Estimated by a model fitted to DFT

estimated r2SCAN+rVV10 run on Zn (0001)–LaAlO₃ (101̄0) (rhombohedral perovskite type) interface (remark: this method failed a lab check: a work of adhesion's change between two substrates) finished: ideal work of separation = 0.7 J m⁻²
estimated r2SCAN+rVV10 run on Fd-3m ZnAl2S4(111) on Fm-3m SrF2(111) finished: ideal work of separation = 0.9 J m⁻²
estimated r2SCAN+rVV10 run on anti-ThCr2Si2-type Gd₂BiO₂ (001)/cubic SrS (100) stack (remark: this method failed a lab check: work of separation) finished: ideal work of separation = 0.9 J m⁻²
estimated r2SCAN+rVV10 run on orthorhombic FeB (001)/monoclinic Al₂O₃ (100) stack (remark: this method failed a lab check: work of separation) finished: ideal work of separation = 0.9 J m⁻²
estimated r2SCAN+rVV10 run on Pb (001)–RuB₂ (210) (ruthenium diboride type) interface (remark: this method has passed no lab check, and failed one on pairs that react) finished: ideal work of separation = 1.5 J m⁻²
estimated r2SCAN+rVV10 run on hexagonal TaSi₂ (101̄0)/fcc Ni (111) stack finished: ideal work of separation = 4.2 J m⁻²
estimated r2SCAN+rVV10 run on hexagonal InN (101̄0)/cubic CaS (100) stack finished: ideal work of separation = 0.9 J m⁻²
estimated r2SCAN+rVV10 run on Fd-3m MgCu2(110) on Fm-3m PbF2(110) (remark: this method failed a lab check: work of separation) finished: ideal work of separation = 1.2 J m⁻²
estimated r2SCAN+rVV10 run on cubic OsSi (110)/cubic SrTiO₃ (110) stack finished: ideal work of separation = 1.7 J m⁻²
estimated r2SCAN+rVV10 run on hexagonal Sc₅Ge₃ (0001)/cubic MgPd (111) stack finished: ideal work of separation = 3.4 J m⁻²
estimated r2SCAN+rVV10 run on orthorhombic HfSi (110)/bcc Ta (110) stack finished: ideal work of separation = 3.9 J m⁻²
estimated r2SCAN+rVV10 run on TaN (112̄0) (P6̄m2)/cubic RbI (110) stack (remark: this method failed a lab check: work of separation) finished: ideal work of separation = 0.7 J m⁻²
estimated r2SCAN+rVV10 run on trigonal HfTe₂ (0001)/trigonal SnS₂ (0001) stack (remark: this method failed a lab check: work of separation) finished: ideal work of separation = 0.2 J m⁻²
estimated r2SCAN+rVV10 run on P63/mmc Tb(10-10) on Pnnm PtGe2(010) finished: ideal work of separation = 3.1 J m⁻²
estimated r2SCAN+rVV10 run on P6/mmm LaGa2(10-12) on F-43m CdSe(100) (remark: this method failed a lab check: work of separation) finished: ideal work of separation = 1.7 J m⁻²
estimated r2SCAN+rVV10 run on SnSe (111) (Cmcm)/cubic SrO (100) stack finished: ideal work of separation = 0.7 J m⁻²